gallium-silicon-tellurium glass (27 at.% Ga, 6 at.% Si and 67 at.% Te)
functional: an ML model of a learned potential
density: 5.05 g/cm³

arsenic-antimony-selenium glass (42 at.% As, 17 at.% Sb and 41 at.% Se)
functional: an ML model of a learned potential
density: 4.70 g/cm³

Si20.6La16.8O55.1N7.5 glass
functional: an ML model of a learned potential
density: 4.47 g/cm³

Si31.5La6.9O38.2N23.4 glass
functional: an ML model of a learned potential
density: 3.46 g/cm³